Pt3In/SiGe(110) interface by ML-r²SCAN -> interface energy -0.95 J/m²